H12P13Se2 (P21212) was studied in ML-r2SCAN+rVV10, where its compression modulus equals 10.2 GPa.